Machine-learning estimates for real and hypothetical materials:

Within ML-r²SCAN+U, Co₂MgNa₃O₆ (C2, #5) is found to have a modulus of elasticity in shear of 87 GPa.

Mo₂Se₅ (C2/m, #12) was studied in ML-r²SCAN+rVV10, where its modulus of elasticity in shear equals 24.4 GPa.

Ir₃RuTa₂Y₄ (R3m, #160) was studied in ML-DFT-r2SCAN, where its modulus of elasticity in shear equals 49 GPa.

F₆NiSi (P3̄1c, #163) was studied in ML-r²SCAN+U, where its modulus of elasticity in shear equals 50 GPa.

Al₄BeCu₂₂ (F4̄3m, #216) was studied in ML-DFT-r2SCAN, where its modulus of elasticity in shear equals 47.5 GPa.

Na₃O₁₂P₃V (P1̄, #2) was studied in ML-r²SCAN+U, where its modulus of elasticity in shear equals 29.2 GPa.

Within ML-r²SCAN+rVV10, ordered Sr₀.₇₅Ca₀.₂₅O (Cmmm, #65) is found to have a modulus of elasticity in shear of 65 GPa.

Within ML-DFT-r2SCAN, Au₄HfV (Amm2, #38) is found to have a modulus of elasticity in shear of 48.9 GPa.